Machine-learning estimates, not calculations

When Cmcm ZrSi(001) on Cc Cu2SiS3(010) is calculated with surrogate r2SCAN+rVV10 (remark: this method failed a lab check: work of separation), the W_sep is 1.9 J/m^2.

We ran surrogate r2SCAN+rVV10 on tetragonal Mo₃B₂(100) on an orthorhombic Ag₃Sn(001) substrate and found that its W_sep is 2.7 J/m^2.